Predictions of a model fitted to DFT for real and hypothetical materials (not first-principles results):

compound & space group & system & method & remark & (+/0) charge transition level above the VBM [eV] \\
\hline
AlGaN2 & Pmc21 & N vacancy & ML-DD-RSH-CAM & further charges may be stable & 4.30 \\
H$_{28}$C$_{33}$N$_{6}$ & Cm, no. 8 & point defect Si$_\text{N}$ & ML-DD-RSH-CAM & further charges may be stable & 1.57 \\